Please note that all values here are machine-learned estimates of the indicated method's results, not actual calculations or measurements. Some random noise has been added.

The table lists the ML-estimated r2SCAN dopant segregation energy (positive if the dopant prefers the semiconductor interior to every interface site) for Sn at a site normally held by Si at the YGa2 (relaxed from COD 1523117)/Si (111) interface (remark: an idealized interface) as -0.47 eV.
With the ML-estimated r2SCAN+rVV10 functional, the relaxed work of separation for C-terminated WC (0001) covered first with 1.1e15 S atoms per square centimetre and then with Pd (001) (remark: this method has passed no lab check, and failed one on pairs that react) works out to about 1.3 J/m2.
The ML-estimated r2SCAN prediction for the work of separation of Li (110)/TaN-terminated Ta2N (-12-11) with 1.4e15 atoms/cm² of H between film and substrate (remark: not checked against measurements) is 1.9 J/m2.
Within ML-estimated HSE06, the association energy (energy cost of separating the pair) for neutral pair from neutral constituents for the Ta–Y complex (TaSi–YGe) in zinc-blende SiGe (No. 216, chemically ordered alloy) comes to 3.7 eV.
